Neural-network predictions for known or invented materials:

Calculations on AuGaBa₂N (Pmmn) with ML-r2SCAN+rVV10 yield a shear modulus μ of 18 GPa.

Calculations on N on the O site in HfCa₂O₄ (Pbam) with ML-r2SCAN with HSE06 band edges (remark: further charges may be stable) yield a trap level Et − Ev (0/-) of 2.1 eV.